ML estimates for materials that may not exist (not first-principles results).

We ran ML-r2SCAN meta-GGA on the yttrium titanium indium nitride Y3Ti15In2N25 in P-3m1 and found that its formation enthalpy is -1.51 eV/atom.
We ran ML-r2SCAN meta-GGA on Ge31As12 in R32 and found that its estimated band gap is 0.65 eV.
We ran ML-r2SCAN+rVV10 with HSE06 band edges on Co(0001) in contact with scheelite-structured LiYF4(112) and found that its φBn is 4.19 eV.
We ran ML-r2SCAN meta-GGA on HgRb2AsF6(110) surface in Fm-3m and found that its workfunction is 4.47 eV.